Calculated results with some random noise added

approximate DFT-HSE06 predicts that Ta hopping between interstitial positions in SiC (silicon carbide) [F$\bar{4}$3m] (3C, 1+ charge state) (remark: r2SCAN's barrier changed by -0.30 eV from the smaller supercell to the larger, so it may not be converged in the cell's size; In r2SCAN, at the lowest form, the triplet lies only +0.33 eV from the closed shell before it relaxes, and it has a path only in the smaller cell) has a three-dimensional migration energy of 1.59 eV. approximate DFT-HSE06 gives an oxygen divacancy (VO–VO) in ferroelectric orthorhombic hafnia an E$_{bind}$ (Va$_{\mathrm{O}}^{-2}$ + Va$_{\mathrm{O}}^{-2}$ → (Va$_{\mathrm{O}}$–Va$_{\mathrm{O}}$)$^{-4}$, positive if bound) of 0.43 eV.